# Output of a DFT surrogate for known or invented materials (not calculations)

With ML-r2SCAN, we obtain for amorphous C80B12Hf8 at 2.812 g/cm³ (remark: a learned potential made the glass) a static relative permittivity of 15.